melt-quenched amorphous Ga₃Te₁₆Se₈₁ (at.%) by ML-r2SCAN+rVV10 (remark: a learned potential made the glass) → formation energy per atom 0.05 eV atom⁻¹
LiVP2Se6 (space group C2) by ML-r2SCAN+rVV10 → formation energy -0.55 eV atom⁻¹
junction between InGaAs (56.25% In) and In₀.₆₈₇₅Ga₀.₃₁₂₅As₀.₅P₀.₅ on a (001) GaAs substrate by ML-HSE06 + SOC (remark: this method failed a lab check) → hole barrier from the first layer into the second layer 0.25 eV
Im-3m iron (110) on a F-43m aluminum arsenide (100) substrate by ML-r2SCAN+rVV10 with HSE06 band edges (remark: this method failed a lab check) → barrier height ΦBn 1.19 eV
melt-quenched amorphous (Al₂O₃)₀.₃₁₁(La₂O₃)₀.₂₀₅(ZrO₂)₀.₂₇₃(HfO₂)₀.₂₁₂ by ML-r2SCAN+rVV10 (remark: a learned potential made the glass) → formation energy per atom -3.56 eV atom⁻¹
trigonal Ba₃In₂Te₄ (space group P-3m1, #164) by ML-r2SCAN → r2SCAN high-frequency relative permittivity 7.88
6H-SiC (0001) covered by Pd₂B by ML-r2SCAN with HSE06 band edges (remark: this method failed a lab check) → barrier height ΦBn 1.32 eV
orthorhombic TaNb₂ (110) surface (space group Cmce, #64) by ML-RPBE → ΔE_C (RPBE) 0.68 eV
Au4(WO4)Te (space group P213) by ML-DD-r2SCANH with spin-orbit coupling → predicted band gap Eg 1.78 eV
rhombohedral Li₃LaSe₃ (space group R-3, #148), neutral La vacancy defect, La-rich limit by ML-r2SCAN → defect formation energy 8.91 eV
cubic Ba₆RuPo₂ (space group Fm-3m, #225) by ML-r2SCAN+rVV10 → plasma energy 1.83 eV
La(001) on BaSO4(001) (baryte structure) by ML-r2SCAN+rVV10 with HSE06 band edges → barrier height ΦBn 2.14 eV